ScHf2N (space group R3m) by ML-r2SCAN meta-GGA -> resistivity at 300 K 50 μΩ cm
crystalline PdWN2/a-HfO2, with 4.5 O/nm² at the interface by ML-r2SCAN meta-GGA (remark: a learned potential made the glass; this method failed a lab check) -> effective work function 5.16 eV
a-Se26Hf21Te53 by ML-r2SCAN+rVV10 (remark: a learned potential made the glass) -> density 6.54 g/cm³
Zr2Si/F-terminated diamond(110) by ML-r2SCAN with HSE06 band edges (remark: this method failed a lab check) -> electron barrier 0.79 eV
BiSbCrF6 (space group P-31c) by ML-r2SCAN+U and HSE06 -> static dielectric constant 19.7
Y2Rh2Ga (space group C2/c) by ML-r2SCAN meta-GGA -> formation energy -0.91 eV per atom
Si2N2O(110) (Cmc21)/HfZrO4(10-2) (P21) [ferroelectric hafnia (210)] heterojunction by ML-r2SCAN+rVV10 with HSE06 band edges -> valence offset (film less substrate) 1.11 eV
Re (space group P63/mmc), dilute solid solution of silicon by ML-r2SCAN meta-GGA -> heat of solution from its element 0.02 eV
LaDyO3 (space group P3m1) by ML-evGW0 (remark: 4f levels left out) -> estimated band gap 6.48 eV
ZnCoPdO4 (space group Imma) by ML-r2SCAN meta-GGA -> mean electron effective mass 0.64 electron masses
NbSe2(0001) (P63/mmc)/AlPO4(0001) (P3121) Schottky contact by ML-r2SCAN+rVV10 with HSE06 band edges (remark: this method failed a lab check) -> electron barrier 4.59 eV
junction between SrGeO3 and LaAlO3, pseudomorphic on NdScO3(001) by an ML model of a dielectric-dependent hybrid + SOC (remark: this method failed a lab check) -> electron barrier from the first layer into the second 3.09 eV
Rh(001) on a baddeleyite-structured ZrO2(001) substrate by ML-r2SCAN+rVV10 with HSE06 band edges -> electron barrier 1.76 eV
ThRh3(111) (Pm-3m)/CrN(100) (Fm-3m) Schottky contact by ML-r2SCAN+rVV10 with HSE06 band edges (remark: this method failed a lab check) -> electron barrier 0.45 eV
BaAc2SrO5 (space group I4/mcm) by ML-r2SCAN meta-GGA -> mean electron effective mass 0.72 electron masses
Ru2Si(100) (Pnma)/Lu2WO6(001) (P2/c) Schottky contact by ML-r2SCAN+rVV10 with HSE06 band edges (remark: this method failed a lab check) -> electron barrier 1.08 eV
amorphous Ge26Co9S38Se27 by ML-r2SCAN meta-GGA (remark: a learned potential made the glass) -> static dielectric constant 7.5
Co37Ta24Ni20B19 metallic glass by ML-r2SCAN meta-GGA (remark: a learned potential made the glass; the modulus is about 15% above a fully relaxed glass's) -> Young's modulus 184 GPa
Na10MnFe2TeO13 (space group Pmna) by ML-r2SCAN+U -> mean electron effective mass 6.3 electron masses
Rb2IF7 (space group C2/c), F vacancy (V_F) by ML-DD-RSH-CAM (remark: further charges may be stable) -> transition level above valence band (+1/0) 4.41 eV
Fe37B36Co27 metallic glass by ML-r2SCAN meta-GGA (remark: a learned potential made the glass) -> density 7.37 g/cm³
YMg3Rh8 (space group R3m) by ML-r2SCAN meta-GGA -> estimated band gap 0.00 eV
Mg3NbZnCl2O5 (space group C2), at 300 K by ML-r2SCAN+rVV10 -> isotopically pure lattice thermal conductivity 4.4 W/(m K)
Zr4Ga2Se (001) (space group C2/m) by ML-RPBE -> adsorption energy of N by RPBE -2.29 eV